Sr3Eu3Si7Ge7Ru4 (#129), neutral missing Ge atom (v_Ge), in the germanium-rich limit | ML-r2SCAN | defect formation energy 1.1 eV
MgMn5V3Si8O31 (#8) | ML-r2SCAN+U and HSE06 | static permittivity 9
BiSnTe (#164) | ML-HSE06 | predicted band gap 0.0 eV
Ti2SiC (0001) surface (#194) | ML-r2SCAN | adsorption energy of CO by r2SCAN -3.4 eV
BaIn2Se4 (P4/nbm), (111) surface, from the bulk band edges | ML-r2SCAN+rVV10 | ionization potential 5.8 eV
AlGa7As8 (111) surface (#216) | ML-RPBE | adsorption energy of CH3 by RPBE 0.8 eV
amorphous Sb70Al30 oxide | ML-r2SCAN (remark: a learned potential made the glass) | formation energy -2.1 eV/atom
ZnAl2SnO6 (C2/m) | ML-r2SCAN+U | predicted band gap 3.1 eV
BaPd6Ge2S8 (#57), Pd-on-Ge antisite (Pd_Ge) | ML-HSE06 (remark: further charges may be stable) | transition level above valence band (0/-1) 0.7 eV
TiCa2 (Fddd) | ML-r2SCAN+rVV10 | shear modulus 14 GPa
NpI3 (#63) | ML-HSE06 | electronic permittivity 5.3
BaGa2In2 (013) surface (#11) | ML-r2SCAN | surface energy 0.7 J/m²
Ni34Mn3O40 (#139) | ML-r2SCAN+U | hole mass 2.6 m_e
Mg (#139), Ge in dilute solid solution | ML-r2SCAN | heat of solution from its element -0.3 eV
4H-SiC–a-Sc0.7Zr0.3O1.2N0.3 interface | ML-r2SCAN with hybrid band edges (remark: a learned potential made the glass; this method failed a lab check) | electron barrier 0.1 eV
BaSr3Ni2Nb2O12 (#129) | ML-r2SCAN | predicted band gap 0.0 eV